Surrogate-model predictions

Within estimated r2SCAN+rVV10, P6/mmm SrAg5(0001) on R-3m SnSb2Te4(0001) (remark: this method failed a lab check: work of separation) is found to have a work of separation per unit area of 0.98 J m-2.
orthorhombic GeAsSe(001) with a cubic Sc4C3(100) overlayer was studied in estimated r2SCAN+rVV10, where its work of separation per unit area equals 1.56 J m-2.
cubic RbF(100) with a cubic TaN(100) overlayer was studied in estimated r2SCAN+rVV10 (remark: this method failed a lab check: work of separation), where its work of separation per unit area equals 0.51 J m-2.
cubic Cr3Si(100) with a tetragonal Ir3Si(101) overlayer was studied in estimated r2SCAN+rVV10, where its work of separation per unit area equals 4.9 J m-2.
Within estimated r2SCAN+rVV10, orthorhombic PdSi(111) with a hexagonal NbN(10-10) overlayer is found to have a work of separation per unit area of 1.93 J m-2.
the MgTiO3(0001) (ilmenite structure)/V(110) interface was studied in estimated r2SCAN+rVV10 (remark: this method failed a lab check: a work of adhesion's change between two substrates), where its interface separation energy equals 2.13 J m-2.
P-62m TaN(10-10) on Pnma Ni3B(010) was studied in estimated r2SCAN+rVV10, where its work of separation per unit area equals 4.47 J m-2.
Within estimated r2SCAN+rVV10, Pm-3m LaCd(100) on P4/mbm V3B2(100) is found to have a work of separation per unit area of 2.94 J m-2.
the B-ended MgB2(10−14) (aluminium diboride structure)/Os(0001) interface was studied in estimated r2SCAN+rVV10 (remark: this method has passed no lab check, and failed one on pairs that react), where its interface separation energy equals 3.56 J m-2.
the Nb2C(01−11) (anti-CdI2 structure)/Al(111) interface was studied in estimated r2SCAN+rVV10 (remark: this method has passed no lab check, and failed one on pairs that react), where its interface separation energy equals 3.07 J m-2.
I4/mmm MoSi2(001) on P63/mmc AuSn(0001) was studied in estimated r2SCAN+rVV10, where its work of separation per unit area equals 2.45 J m-2.
Within estimated r2SCAN+rVV10, Fd-3m Bi2Ir2O7(111) on Fm-3m CoSi2(111) is found to have a work of separation per unit area of 3.37 J m-2.